Compound	Symmetry	System	Theory	Remark	Result
I4/mmm Ca4Bi2O(001) on P63mc CdS(10-10)	-	-	ML-r2SCAN+rVV10	this method failed a lab check	work of separation 0.7 J/m2
MnCoNaRbSe3	P-1	H_{i} center	an ML model of the study of a defect (r2SCAN, against HSE06's band edges)	further charges may be stable	formation energy of the defect with the Fermi level at mid-gap, under growth conditions that favour it 1.6 eV
glassy Zn0.69Mg0.16Sn0.15O1.15	-	-	ML-r2SCAN	a learned potential made the glass	total dielectric constant (electronic + ionic) 13
Zn2IrCa2	Ama2	-	ML-r2SCAN	-	bulk modulus B_0 57 GPa